compound	symmetry	case	functional	remark	result
Hg3Te2F2	I213	-	ML-HSE06+D3	-	estimated band-gap energy 2.40 eV
Al1 Mo12 Ti3	#18	neutral Ti vacancy (V_Ti), Ti-rich limit	ML-r²SCAN	-	formation energy E_f 3.43 eV
In5 Na1 S4 Te4	#111	-	ML-r²SCAN	-	ion-clamped dielectric constant (r²SCAN) 6.52
Al1 Cu1 Mg1 O3	#160	-	ML-r²SCAN	-	estimated band-gap energy 2.38 eV
Ca1 Cd1 S2	#33	-	ML-r²SCAN	-	ε_∞ 4.30
Ca2 Ge5 Li2 O13	#2	-	ML-HSE	-	ε_∞ 2.83
Pnma Ca2Si (100) covered by Fm-3m PtIn2 (111)	-	-	ML-r2SCAN+rVV10	this method failed a lab check	ideal work of separation 1.50 J/m²
amorphous B56H17Si27 at 1.800 g/cm³	-	-	ML-r2SCAN+rVV10	a learned potential made the glass	formation energy E_f 0.23 eV atom⁻¹